Output of a DFT surrogate for materials that may not exist (not simulated directly)

We ran ML-r2SCAN on V12In3Si [Pmmm, #47] and found that its permittivity at 633 nm (ε2) is 28.
We ran ML-r2SCAN+U on InSnF5 [C2/c] and found that its vibrational free energy (100 K) is 38 meV/atom.
When RhCoIn2 [P4bm, #100] is calculated with ML-r2SCAN, the states at the Fermi level is 0.36 per eV per atom.
We ran ML-r2SCAN+rVV10 on Sc5Ga2Sb2 [Cmce] and found that its highest plasma frequency is 1.3 eV.
We ran ML-r2SCAN+U on BaCd2Fe6CuF20 [P-1] and found that its bulk over shear modulus is 2.8.
When Cs3BI6 [P3, #143] is calculated with ML-r2SCAN, the hole Frohlich coupling is 9.
We ran ML-r2SCAN+rVV10 on amorphous SiC0.146N0.073 (density 2.484 g/cm³) (remark: a learned potential made the glass) and found that its mean bond length is 2.20 Å.
When Cr substituting for Sr in SrIn2GeO6 [Fdd2, #43] (in the growth that favours it most) is calculated with ML-r2SCAN with HSE06 band edges (remark: further charges may be stable), the formation energy with Fermi level at valence band top (charge +2) is -2.3 eV.
We ran ML-r2SCAN on NbPd12Ag3 [P4/m, #83] and found that its formation energy with spin-orbit coupling is -0.2 eV/atom.
When GaPtSbS6 [P-1, #2] is calculated with ML-r2SCAN and HSE06, the highest polar longitudinal frequency is 379 cm-1.
We ran ML-r2SCAN on FeRu4Ga5 [P4/mmm] and found that its highest plasma frequency is 5.1 eV.
We ran ML-r2SCAN on SiV4S8 [F-43m, #216] and found that its bulk over shear modulus is 1.5.
We ran ML-r2SCAN+rVV10 with HSE06 band edges on N substituting for Te in HgCdTe2 [P3m1, #156] (in the growth that favours it most) (remark: further charges may be stable) and found that its formation energy with Fermi level at valence band top (charge 0) is 4.0 eV.
When SrNiRhSi2 [I-4m2] is calculated with ML-r2SCAN+rVV10, the Young's modulus is 128 GPa.
We ran ML-r2SCAN, of the electrons alone, at long wavelengths on Sr2BeGe2O7 [P-42_1m, #113] and found that its birefringence is 0.02.
When Sc4B6O15 [R3, #146] is calculated with ML-r2SCAN, the hole mass (in the ab plane) is 7 m_e.